Estimates for ideal, clean interfaces

{"compound": "Cmcm YSi(111) on Fd-3m ZnAl2O4(110)", "method": "ML-r2SCAN+rVV10", "remark": "this method failed a lab check: work of separation", "ideal work of separation (W_sep) [J m-2]": 1.67}
{"compound": "Na(110)/berlinite-type AlPO₄(101̄2)", "method": "ML-r2SCAN+rVV10", "remark": "this method failed a lab check: a work of adhesion's change between two substrates", "separation work [J m-2]": 0.85}
{"compound": "tetragonal BaTiO₃(110) with a Li₃NbO₄(110) overlayer", "method": "ML-r2SCAN+rVV10", "ideal work of separation (W_sep) [J m-2]": 0.88}
{"compound": "Cmc21 Rb2Se3(110) on Cmcm InI(010)", "method": "ML-r2SCAN+rVV10", "ideal work of separation (W_sep) [J m-2]": 0.26}
{"compound": "Pm-3m LiTl(111) on Pmc21 ScAlN2(010) [wurtzite (10-10)]", "method": "ML-r2SCAN+rVV10", "remark": "this method failed a lab check: work of separation", "ideal work of separation (W_sep) [J m-2]": 1.64}
{"compound": "MoC(101̄0) with a MgAg(110) overlayer", "method": "ML-r2SCAN+rVV10", "ideal work of separation (W_sep) [J m-2]": 2.67}
{"compound": "Ag₃PSe₄(010) with a Nb₃S₄(112̄0) overlayer", "method": "ML-r2SCAN+rVV10", "remark": "this method failed a lab check: work of separation", "ideal work of separation (W_sep) [J m-2]": 0.52}
{"compound": "Hf₃Al₃C₅(0001) with a SrAg₅(0001) overlayer", "method": "ML-r2SCAN+rVV10", "ideal work of separation (W_sep) [J m-2]": 2.52}
{"compound": "Fm-3m CoSi2(111) on P63/mmc AuSn(10-10)", "method": "ML-r2SCAN+rVV10", "ideal work of separation (W_sep) [J m-2]": 1.59}
{"compound": "Cu(111) with a CoGe₂(110) overlayer", "method": "ML-r2SCAN+rVV10", "ideal work of separation (W_sep) [J m-2]": 2.76}
{"compound": "Ti₂O(011̄1) with an Al(110) overlayer", "method": "ML-r2SCAN+rVV10", "ideal work of separation (W_sep) [J m-2]": 2.33}
{"compound": "BaSe(100) with a MnPt(101) overlayer", "method": "ML-r2SCAN+rVV10", "remark": "this method failed a lab check: work of separation", "ideal work of separation (W_sep) [J m-2]": 1.07}
{"compound": "F-43m NiMnSb(110) on Pbam PbZrO3(100)", "method": "ML-r2SCAN+rVV10", "remark": "this method failed a lab check: work of separation", "ideal work of separation (W_sep) [J m-2]": 1.06}
{"compound": "SrZnO₂(001) with an Au(110) overlayer", "method": "ML-r2SCAN+rVV10", "remark": "this method failed a lab check: work of separation", "ideal work of separation (W_sep) [J m-2]": 1.2}
{"compound": "YI₃(0001) with a MgCl₂(0001) overlayer", "method": "ML-r2SCAN+rVV10", "ideal work of separation (W_sep) [J m-2]": 0.16}
{"compound": "AgGaS₂(110) with a Cr₃C(011) overlayer", "method": "ML-r2SCAN+rVV10", "remark": "this method failed a lab check: work of separation", "ideal work of separation (W_sep) [J m-2]": 2.85}
{"compound": "YVO₄(110) with a rhombohedral LaAlO₃(101̄4) overlayer", "method": "ML-r2SCAN+rVV10", "ideal work of separation (W_sep) [J m-2]": 2.02}
{"compound": "Si(110) with a Pd₃Te₂(010) overlayer", "method": "ML-r2SCAN+rVV10", "remark": "this method failed a lab check: work of separation", "ideal work of separation (W_sep) [J m-2]": 2.09}
{"compound": "R-3 La4Ti3O12(10-14) on Cmcm Ta3N5(110)", "method": "ML-r2SCAN+rVV10", "ideal work of separation (W_sep) [J m-2]": 1.73}
{"compound": "Pbam PbZrO3(001) on P-42m AgIn5Se8(001)", "method": "ML-r2SCAN+rVV10", "ideal work of separation (W_sep) [J m-2]": 0.69}
{"compound": "Fm-3m Cu(111) on P4/mmm NbRu(101)", "method": "ML-r2SCAN+rVV10", "ideal work of separation (W_sep) [J m-2]": 3.83}
{"compound": "Sr(001)/BN(110) (zinc blende type)", "method": "ML-r2SCAN+rVV10", "remark": "this method failed its lab check", "separation work [J m-2]": 1.23}
{"compound": "LaMg(100) with a Nb₂C(011) overlayer", "method": "ML-r2SCAN+rVV10", "ideal work of separation (W_sep) [J m-2]": 2.34}
{"compound": "Bi₂O₂S(021) with a CuAl₂(211) overlayer", "method": "ML-r2SCAN+rVV10", "remark": "this method failed a lab check: work of separation", "ideal work of separation (W_sep) [J m-2]": 1.21}